# Values estimated by a neural network for possibly hypothetical materials (not first-principles results)

| Compound | Space group | Theory | Remark | top zone-centre optical mode [1/cm] |
|---|---|---|---|---|
| MgCa3Ti4O12 | I4mm, no. 107 | ML-r2SCANh | without LO-TO splitting | 847 |
| Ca2O(SO4) | C2/m, no. 12 | ML-r2SCAN | without LO-TO splitting | 1189 |
| KCeSe2 | R-3m, no. 166 | ML-r2SCAN+rVV10 | without LO-TO splitting | 171 |
| NaCaZr5SiN9 | P1, no. 1 | ML-r2SCANh | without LO-TO splitting | 841 |
| Sr3WO5Cl2 | Cmcm, no. 63 | ML-r2SCAN | without LO-TO splitting | 915 |
| Sr3Y2CdReO10 | P-1, no. 2 | ML-r2SCAN | without LO-TO splitting | 763 |
| ScRhO3 | Cmcm, no. 63 | ML-r2SCAN0 | without LO-TO splitting | 698 |
| MgSc3CdPt2 | C2/m, no. 12 | ML-r2SCAN | without LO-TO splitting | 280 |
| HfMnHPdO6 | P212121 | ML-r2SCANh | without LO-TO splitting | 2601 |
| C6H12Cl4N2O2Sn | P-1, no. 2 | ML-r2SCAN+rVV10 | without LO-TO splitting | 3484 |
| Sr2CeNpS6 | P21/c | ML-r2SCAN+rVV10 | without LO-TO splitting | 332 |
| NaCa2IO6 | Fm-3m, no. 225 | ML-r2SCAN | without LO-TO splitting | 775 |
| Sr2Tb3V9O30 | P21/c, no. 14 | ML-r2SCAN+U | without LO-TO splitting | 1043 |
| AlCoF6 | R-3, no. 148 | ML-r2SCAN | without LO-TO splitting | 665 |
| Sr2Zn3O5 | P312, no. 149 | ML-r2SCAN | without LO-TO splitting | 620 |
| Lu4Zr3O12 | P-1, no. 2 | ML-r2SCAN | without LO-TO splitting | 723 |
| BaMnSnSe4 | Fdd2, no. 43 | ML-r2SCAN+rVV10 | without LO-TO splitting | 269 |
| Hf3Fe4 | I4/mmm, no. 139 | ML-r2SCAN | without LO-TO splitting | 254 |
| BaGa2As4 | P4/mmm, no. 123 | ML-r2SCAN | without LO-TO splitting | 267 |
| magnesium nitride | R-3m, no. 166 | ML-r2SCANh | without LO-TO splitting | 632 |
| CuTa2O6 | P321 | ML-r2SCAN+U | without LO-TO splitting | 889 |
| CaLaFe4Ge4 | P4/mmm, no. 123 | ML-r2SCAN | without LO-TO splitting | 266 |
| scandium disilicate | P41212, no. 92 | ML-r2SCAN | without LO-TO splitting | 1071 |
| YNb2PS2 | R-3m | ML-r2SCAN | without LO-TO splitting | 394 |